Rough figures, taken from calculations and perturbed at random.

Next is zinc hopping between interstitial positions in WSe2 (tungsten(IV) selenide) (P63/mmc, bulk 2H, net charge 0), where approximate HSE puts the energy barrier for migration within the (0 0 1) plane at about 1.22 eV.
Entry for beryllium hopping between interstitial positions in ZnTe (zinc telluride) (F-43m, zinc-blende, doubly positive): approximate r²SCAN migration barrier in all three dimensions = about 0.45 eV.
The approximate HSE prediction for the migration energy (E_m) parallel to [0 0 1] of H migration by the interstitial mechanism in SiO2 (P3221, α-quartz, charge -1) is 0.01 eV.
Note that the approximate HSE migration energy (E_m) parallel to [0 0 1] for diffusion of the Sc_{Ge}-V_{Ge} complex in GeO2 (germanium(IV) oxide) (P42/mnm, rutile, net charge -5) (remark: The guest and the vacancy have formal charges of one sign, so they may repel, and be kept together only by the definition) is 2.7 eV.
The migration barrier in all three dimensions for tantalum hopping between interstitial positions in GeO2 (germanium(IV) oxide) (P3121, α-quartz, net charge +5) (remark: r2SCAN's barrier changed by +0.38 eV from the smaller supercell to the larger, so it may not be converged in the cell's size), according to approximate r²SCAN, is 2.11 eV.
This section concerns iron hopping between interstitial positions in HfO2 (hafnium(IV) oxide) (P21/c, monoclinic, net charge 0, unpaired electrons: 2), whose energy barrier for migration within the (1 0 0) plane in approximate r²SCAN is 2.1 eV.
Note on gallium hopping between interstitial positions in ordered Hf0.5Zr0.5O2 (Pc, ordered ferroelectric, singly positive): migration energy (E_m) parallel to [1 0 0] with approximate r²SCAN is about 1.72 eV.
Here the migration barrier in all three dimensions for potassium hopping between interstitial positions in ZnSe (zinc monoselenide) (F-43m, zinc-blende, singly positive) is given by approximate r²SCAN as 0.43 eV.
This section concerns Au migration by the vacancy mechanism in Cu (Fm-3m, fcc, on Cu's site, paired with a vacancy of Cu), whose migration barrier in all three dimensions in approximate r²SCAN is 0.70 eV.
Method: approximate r²SCAN; property: migration barrier in all three dimensions; structure: Ta migration by the vacancy mechanism in NiSi2 (Fm-3m, fluorite-type, on Ni's site, paired with a vacancy of Ni) (remark: In r2SCAN the search met a form with two or more host atoms on other elements' sites, 1.7 eV under the path's top); value: 2.30 eV.
The migration barrier in all three dimensions for diffusion of the Na_{Zn}-V_{Zn} complex in ZnSe (zinc monoselenide) (F-43m, zinc-blende, triply negative) (remark: The guest and the vacancy have formal charges of one sign, so they may repel, and be kept together only by the definition; In r2SCAN a form with the empty site further from the guest, or the host further rearranged, lies up to 0.2 eV below the lowest compact form; The r2SCAN search in 128 sites also met a path whose top is at only about 1.0 eV), according to approximate r²SCAN, is about 1.67 eV.
The approximate r²SCAN value of the migration barrier in all three dimensions for diffusion of the Mn_{Co}-V_{Co} complex in Co (cobalt metal) (P63/mmc, hcp) is about 1.0 eV.
Evaluating the migration barrier in all three dimensions for diffusion of the As_{Si}-V_{Si} complex in Si (elemental silicon) (Fd-3m, diamond-cubic, singly negative, unpaired electrons: 2) (remark: If the spin changes on the way, to 0 unpaired electrons, the barrier in r2SCAN could be as low as 1.15 eV; If the spin changes on the way, to 0 unpaired electrons, the barrier in HSE06 could be as low as 1.19 eV) with approximate r²SCAN gives 1.16 eV.
The approximate HSE result for the migration barrier in all three dimensions of argon hopping between interstitial positions in Cu2O (red copper oxide) (Pn-3m, cuprite, net charge 0) is 0.71 eV.
Approximate r²SCAN | iron hopping between interstitial positions in CdTe (cadmium(II) telluride) (F-43m, zinc-blende, doubly positive, unpaired electrons: 4) (remark: The search reached its limit of time before it had tried every likely hop, so a lower path is likelier than usual) | migration barrier in all three dimensions | about 0.1 eV
Turning to Mn migration by the interstitial mechanism in C (Fd-3m, diamond-cubic, charge +1), the approximate HSE migration barrier in all three dimensions amounts to about 2.36 eV.
What does approximate HSE give for the migration barrier in all three dimensions of Ga migration by the interstitial mechanism in LaAlO3 (R-3c, rhombohedral, charge +1)? 0.91 eV.
